Task: estimate the ML-DD-r2SCANH with spin-orbit coupling result for Ag1 In2 P1 S2 (I-4m2, No. 119).
Answer: offset of the lowest direct gap above the band gap computed with DD-r²SCANH 0.00 eV

Q: What does ML-DD-r2SCANH with spin-orbit coupling give for Ag2 Au1 Ga1 O4 (Pc, No. 7)?
A: The offset of the lowest direct gap above the band gap computed with DD-r²SCANH is 0.15 eV.

Q: What does ML-DD-r2SCANH with spin-orbit coupling give for Rb6 Sb2 Zn1 (Immm, No. 71)?
A: The offset of the lowest direct gap above the band gap computed with DD-r²SCANH is 0.07 eV.

Q: What does ML-DD-r2SCANH with spin-orbit coupling give for TlCuMgCdS4 (I-4)?
A: The offset of the lowest direct gap above the band gap computed with DD-r²SCANH is 0.00 eV.

Task: estimate the ML-DD-r2SCANH with spin-orbit coupling result for O4 Sc1 Y1 (C2221, No. 20).
Answer: offset of the lowest direct gap above the band gap computed with DD-r²SCANH 0.10 eV

Q: What does ML-DD-r2SCANH with spin-orbit coupling give for Mg2BiAsO6 (R3)?
A: The offset of the lowest direct gap above the band gap computed with DD-r²SCANH is 0.34 eV.

Task: estimate the ML-DD-r2SCANH with spin-orbit coupling result for Ca1 Hf4 O9 (C2, No. 5).
Answer: offset of the lowest direct gap above the band gap computed with DD-r²SCANH 0.05 eV

Task: estimate the ML-DD-r2SCANH with spin-orbit coupling result for KAlO2 (I-42d).
Answer: offset of the lowest direct gap above the band gap computed with DD-r²SCANH 0.02 eV

Task: estimate the ML-DD-r2SCANH result for Ga3P3N8 (P4332).
Answer: offset of the lowest direct gap above the band gap computed with DD-r²SCANH 0.04 eV

Q: What does ML-DD-r2SCANH give for Au1 La1 O2 (P63/mmc, No. 194)?
A: The offset of the lowest direct gap above the band gap computed with DD-r²SCANH is 0.03 eV.

Q: What does ML-DD-r2SCANH with spin-orbit coupling give for LiScH28C34N12 (P1, No. 1)?
A: The offset of the lowest direct gap above the band gap computed with DD-r²SCANH is 0.04 eV.

Q: What does ML-DD-r2SCANH with spin-orbit coupling give for As1 Co1 Rb2 (Cmcm, No. 63)?
A: The offset of the lowest direct gap above the band gap computed with DD-r²SCANH is 0.06 eV.

Task: estimate the ML-DD-r2SCANH with spin-orbit coupling result for O12 Sb5 Y3 (P-31m, No. 162).
Answer: offset of the lowest direct gap above the band gap computed with DD-r²SCANH 0.07 eV

Task: estimate the ML-DD-r2SCANH with spin-orbit coupling result for Ag1 Cu2 Nb1 Te4 (P-42m, No. 111).
Answer: offset of the lowest direct gap above the band gap computed with DD-r²SCANH 0.51 eV

Q: What does ML-DD-r2SCANH with spin-orbit coupling give for Ca3 Ga2 N4 (C2/m, No. 12)?
A: The offset of the lowest direct gap above the band gap computed with DD-r²SCANH is 0.02 eV.

Task: estimate the ML-DD-r2SCANH with spin-orbit coupling result for La1 O4 V1 (Cmcm, No. 63).
Answer: offset of the lowest direct gap above the band gap computed with DD-r²SCANH 0.05 eV

Q: What does ML-DD-r2SCANH with spin-orbit coupling give for As2 Ca4 O1 (I4/mmm, No. 139)?
A: The offset of the lowest direct gap above the band gap computed with DD-r²SCANH is 0.26 eV.

Q: What does ML-DD-r2SCANH with spin-orbit coupling give for Ba2 Cd1 Se5 Zn2 (P63mc, No. 186)?
A: The offset of the lowest direct gap above the band gap computed with DD-r²SCANH is 0.00 eV.

Q: What does ML-DD-r2SCANH with spin-orbit coupling give for Mg3 S2 Te1 (Cc, No. 9)?
A: The offset of the lowest direct gap above the band gap computed with DD-r²SCANH is 0.00 eV.

Q: What does ML-DD-r2SCANH with spin-orbit coupling give for Ca2 N3 Ta1 (C2/c, No. 15)?
A: The offset of the lowest direct gap above the band gap computed with DD-r²SCANH is 0.10 eV.

Q: What does ML-DD-r2SCANH with spin-orbit coupling give for MgMn4S5 (I4/mmm)?
A: The offset of the lowest direct gap above the band gap computed with DD-r²SCANH is 0.14 eV.

Q: What does ML-DD-r2SCANH with spin-orbit coupling give for O1 P1 Sb1 Se2 (Pnma, No. 62)?
A: The offset of the lowest direct gap above the band gap computed with DD-r²SCANH is 0.04 eV.

Task: estimate the ML-DD-r2SCANH with spin-orbit coupling result for Ba5 O1 Te4 (I4, No. 79).
Answer: offset of the lowest direct gap above the band gap computed with DD-r²SCANH 0.03 eV

Task: estimate the ML-DD-r2SCANH with spin-orbit coupling result for Ba1 Ni2 O3 (P-3m1, No. 164).
Answer: offset of the lowest direct gap above the band gap computed with DD-r²SCANH 0.10 eV